Properties predicted by machine learning for real and hypothetical materials

[ML-r2SCAN+rVV10] Nb (110)/Si₂N₂O (010) (remark: this method failed a lab check): work of separation W_sep = 3.0 J/m2
[ML-r²SCAN] amorphous Co75B14P11 (remark: a learned potential made the glass): ΔE_form = 0.0 eV per atom
[ML-r2SCAN+rVV10] Mg2ZnAs2 in Cmc21, at 300 K: isotope-pure lattice thermal conductivity (LTC) = 1.8 W m⁻¹ K⁻¹
[ML-HSE] PtFe₃V₂ in R3̄m, #166: estimated energy band gap = 0.0 eV
[ML-r2SCAN+D4] TiO₄S in C2/m, #12: static k value = 21
[ML-r²SCAN] Ca3Ni8Al in P63/mmc: estimated energy band gap = 0.0 eV
[ML-r²SCAN] ScCuAcSe₃ in P2₁/m, #11, (100) surface: surface formation energy = 0.6 J/m2
[ML-r²SCAN] solid solution of bromine in platinum at a temperature of 750 K: ΔG_seg (bulk → GB) = -0.9 eV
[ML-r²SCAN] Sc₄CaGe₃O₁₃ in P6₃, #173: shear modulus of elasticity = 56 GPa
[ML-HSE06+SOC] Al₀.₁₂₅Ga₀.₈₇₅As₀.₃₇₅Sb₀.₆₂₅/Ge heterostructure, pseudomorphic on Si(001) (remark: this method failed a lab check): ΔEc (second layer relative to the first layer) = 0.0 eV
[ML-r²SCAN] UCa₂O₅ in P2₁/c, #14, (001) surface: surface formation energy = 0.8 J/m2
[ML-r2SCAN+rVV10] Sr4MgTe5 in I4: isotope-pure κph at T = 300 K, averaged over directions (BTE, r2SCAN) = 2.7 W m⁻¹ K⁻¹
[ML-r2SCAN+rVV10] melt-quenched amorphous Al₂₅.₄B₇.₇Mg₄.₄Ti₂.₈O₅₉.₇ (remark: a learned potential made the glass): ΔE_form = -3.1 eV per atom
[ML-HSE06+SOC] AlP/AlGaP (Al content 31.25%) heterostructure, pseudomorphic on GaAs(001) (remark: this method failed a lab check): ΔEv (first layer relative to the second layer) = -0.4 eV
[ML-r2SCAN+rVV10 with HSE06 band edges] Mo₃Ge (100) (Pm3̄n)/GeS (001) (Pnma) (remark: this method failed a lab check): barrier height ΦBn = 1.1 eV
[ML-r2SCAN+U and HSE06] Mo₂Zn₅S₁₂ in Pmn2₁, #31: static k value = 8
[ML-r²SCAN] film of Nb₃Ir on Al₂O₃ (remark: a learned potential made the glass): rigid work of separation = 2.7 J/m2
[ML-r²SCAN] Au₁₀Ru₄Sn₆La₅ in Pmmn, #59, (010) surface: surface formation energy = 0.9 J/m2
[ML-r²SCAN] Pd₂TlS₃ in P3̄m1, #164, (0001) surface: surface formation energy = 0.1 J/m2
[ML-r²SCAN] GeTi₂O₅ in Pmmn, #59, (001) surface: ionisation energy = 5.9 eV
[ML-r²SCAN] solid solution of mercury in aluminum at a temperature of 700 K: ΔG_seg (bulk → GB) = -0.4 eV
[ML-DD-r2SCANH with spin-orbit coupling] SnNb₂La₆Sb₃O₂₂ in Amm2, #38: estimated energy band gap = 2.1 eV
[ML-DD-RSH-CAM] GaCl₂F in Pnna, #52, F vacancy defect (Vac_F) (remark: further charges may be stable): (0/-1) defect level above the top of the valence band = 5.7 eV
[ML-r2SCAN+rVV10] Sr₂Sn₂As₂Bi in C2/m, #12: shear modulus of elasticity = 18 GPa
[ML-HSE] CoCa₂H₅ in P4/nmm, #129, (101) surface, from the bulk band edges: ionisation energy = 3.3 eV
[ML-r²SCAN] Hf₁₀C₉ in C2/c, #15, (100) surface: surface formation energy = 1.9 J/m2
[ML-r2SCAN+rVV10 with HSE06 band edges] Ir (001)/SrF₂ (110): barrier height ΦBn = 4.5 eV
[ML-r2SCAN with HSE06's shift] melt-quenched amorphous Ta₁₇.₁Te₈.₅Ti₄.₉O₆₉.₅ (remark: a learned potential made the glass; this method failed a lab check): estimated optical band gap (Tauc) = 4.1 eV
[ML-r²SCAN] Ge (100) covered by TiAl₃: interface energy = 1.0 J/m2
[ML-r²SCAN] amorphous As68Al32 oxide (remark: a learned potential made the glass): energy of formation per atom = -2.3 eV per atom
[ML-r²SCAN] Na₂P in C2/m, #12: electronic dielectric permittivity εel (r2SCAN meta-GGA) = 6.2
[ML-r²SCAN] Sc2Ga3MoIr15 in Pm, (010) surface: surface formation energy = 2.3 J/m2